# Values estimated by a neural network for known or invented materials

Formula & Space group & Method & Result \\
\hline
Ba$_{2}$SiAg$_{4}$Sn$_{2}$Se$_{7}$S$_{2}$ & P1 & ML-r2SCAN and r2SCAN+rVV10 & electronic dielectric constant 7.33 \\
Sr$_{4}$Sb$_{2}$O & I4/mmm & ML-r2SCAN+rVV10 & electron band mass 0.28 m0 \\
a-Si$_{12}$As$_{32}$Te$_{34}$Se$_{22}$ (at.%) & - & an ML model of a learned potential & density (d) 4.48 g cm⁻³ \\
Hf$_{2}$ScSb$_{2}$Pb & P2$_{1}$ & ML-r2SCAN+rVV10 & formation energy -0.59 eV atom⁻¹ \\